Estimates, from a fitted model

Columns: ML-estimated melting point [kelvins]; ML-estimated modulus of elasticity [GPa]; ML-estimated formation enthalpy [eV/atom]
CeBe22 (Fd-3m) 1900, 250, -0.12
WAs 1900, 245, -0.11
TaC0.752P0.188 3300, 402, -0.77
Sb0.79Bi1.15S2.907Se0.153 920, 43.3, -0.30
Cu3As2H2O9 1000, 82, -1.2
SrGa2SiSe6 1200, 54, -1.1
Ir0.67S1.88Se0.12 1400, 185, -0.48
Y2Sn 2200, 100, -0.73